Surrogate-model predictions for known or invented materials (not first-principles results).

Calculations on the junction between Si₀.₀₃₁₂₅Ge₀.₉₆₈₇₅ and Si₀.₁₅₆₂₅Ge₀.₈₄₃₇₅, pseudomorphic on Ge₀.₉Sn₀.₁(110) with ML-HSE06 + spin-orbit coupling (remark: this method failed a lab check) yield a conduction band lineup (Si₀.₁₅₆₂₅Ge₀.₈₄₃₇₅ measured from Si₀.₀₃₁₂₅Ge₀.₉₆₈₇₅) of 0.04 eV. With ML-r2SCAN+rVV10 with HSE06 band edges, we obtain for rock salt-structured CaO(001) covered by W(110) an n-type SBH of 2.02 eV. With ML-r2SCAN+rVV10, we obtain for Si-ended A15-structured Mo₃Si(110) covered by Tl(0001) (remark: this method failed a lab check) an interfacial work of separation of 1.37 J/m². With ML-r2SCAN with hybrid band edges, we obtain for Hf₀.₇Sn₀.₃O₂/Si (remark: a learned potential made the glass; this method failed a lab check) a conduction-edge offset (Hf₀.₇Sn₀.₃O₂ relative to Si) of 0.58 eV. Calculations on P63/mmc Hf(10-10) on Pmc21 ScAlN2(100) [wurtzite (11-20)] with ML-r2SCAN+rVV10 (remark: this method failed a lab check) yield an interfacial work of separation of 3.07 J/m². Calculations on the PdPb₂/GaP(001) metal-semiconductor junction with ML-r²SCAN yield an areal energy density of the interface of 0.80 J/m². Calculations on bilayer ThS3 with ML-r2SCAN+rVV10 (remark: this method failed a lab check) yield a work of adhesion of 0.279 J/m². With ML-HSE06, we obtain for Mg_{Zr} in orthorhombic MgMnZrS₄ [Imma] (remark: further charges may be stable) a trap level Et − Ev (0/1-) of 0.13 eV. With ML-r2SCAN+U, we obtain for PtW2O8 [Cm] (remark: without LO-TO splitting) a maximum zone-center phonon frequency (no LO-TO splitting) of 988 cm⁻¹. With ML-HSE06, we obtain for the monoclinic FeScTaO₅(101) surface [Cc] (from the bulk band edges) an ionization potential of 5.77 eV. With ML-r2SCAN+rVV10, we obtain for cubic barium bromate [Pa3̄] an E_form of -0.78 eV atom⁻¹. Calculations on the rhombohedral Sc₆Zn₇Ga(022̄1) surface [R3̄] with ML-r²SCAN yield a work function Φ of 3.62 eV. With ML-r²SCAN, we obtain for the monoclinic PdAu₂Sn₂(112) surface [C2/c] a work function Φ of 4.54 eV. With an ML model of a dielectric-dependent hybrid + spin-orbit coupling, we obtain for the junction between KNbO₃ and SrHfO₃, pseudomorphic on SrSnO₃(001) (remark: this method failed a lab check) a valence band lineup (KNbO₃ measured from SrHfO₃) of 0.60 eV. Calculations on Cd2PdO3 [Cccm] with ML-r2SCAN+U+rVV10 yield a modulus of rigidity of 33.9 GPa. With ML-r2SCAN with HSE06 band edges, we obtain for Ho vacancy in Ba2NaHo2AgTe6 [Cmcm] (in the growth that favours it most) (remark: further charges may be stable) a formation energy ΔEf with the Fermi level at the center of the bandgap of 1.14 eV. With ML-r2SCAN with HSE06's shift, we obtain for amorphous Ta₂O₅-HfO₂-ZrO₂-SiO₂ (31.6 mol% ZrO₂, 26.6 mol% Ta₂O₅ and 10.1 mol% SiO₂, balance HfO₂) (remark: a learned potential made the glass; this method failed a lab check) a predicted Tauc band gap of 4.89 eV. With ML-HSE06+D3, we obtain for monoclinic Hg₂ZnO₃ [P2₁/c] a predicted band gap of 2.18 eV. With ML-r²SCAN, we obtain for amorphous Al₀.₄₉Si₀.₄₅Sc₀.₀₆OxNy (N/(N+O) = 0.09) (remark: a learned potential made the glass) a formation energy per atom of -2.85 eV atom⁻¹. With ML-r²SCAN, we obtain for a dilute Rh solute in W [Im-3m] a ΔH_sol (elemental solute reference) of 0.97 eV. With ML-HSE06, we obtain for Cr_{Cu} in rhombohedral copper scandium oxide [R3̄m] (remark: further charges may be stable) a trap level Et − Ev (0/1-) of 2.98 eV. With ML-r²SCAN, we obtain for the RhO₂/BP(110) metal-semiconductor junction an areal energy density of the interface of -3.34 J/m². Calculations on orthorhombic RaMn₂O₃ [Immm] with ML-r2SCAN+U+rVV10 yield a modulus of rigidity of 51 GPa. Calculations on orthorhombic CuLaMn₁₄ [Amm2] with ML-r²SCAN yield a modulus of rigidity of 45.2 GPa.